# Neural-network predictions for real and hypothetical materials

Calculations on tetragonal TaMnSe (P4/nmm) with ML-DFT (r2SCAN) yield a B of 49 GPa.
Calculations on orthorhombic Sr₃Cu₂Au (Cmmm) with ML-DFT (r2SCAN) yield a B of 35 GPa.